All values below are estimates from a machine-learned model of what the named method would give, not calculations or measurements. Some random noise has been added.

Applied to Ni(111) on RuO2(110) with 3.8 atoms of magnesium per square nanometre trapped beneath the film (remark: not checked against measurements), surrogate DFT-r2SCAN gives the relaxed separation work as about 1.2 J/m².
For the segregation energy of one phosphorus atom in place of a host Si atom at the interface that Si(100) forms with PtGe2 (remark: an idealized interface), surrogate DFT-r2SCAN yields -1.5 eV.
Using surrogate DFT-HSE06, we find that the pair binding energy (energy released on pairing) for neutral pair from neutral constituents for H on Ge's site next to interstitial Ru in zinc-blende SiGe (F-43m, an ordered alloy) is 3.4 eV.
Next is a single cobalt interstitial at the a-La0.8Si0.2O1.6/Si(100) interface (remark: an idealized interface; a learned potential made the glass), where surrogate DFT-r2SCAN puts the segregation energy (final minus initial energy as the dopant leaves the semiconductor interior for the best interface site) at -0.77 eV.
Note on Au(001) deposited over fluorine at 0.42 monolayer coverage on Al-terminated Nb2AlC(0001) (remark: not checked against measurements): relaxed separation work (lower of the values for leaving the impurity on the film or on the substrate) with surrogate DFT-r2SCAN is about 1.5 J/m².
System: a titanium–chlorine defect pair (Ti_i–Cl_C) in 4H-silicon carbide (P63mc); functional: surrogate DFT-HSE06; pair binding energy (energy released on pairing) for neutral defects: 1.4 eV.
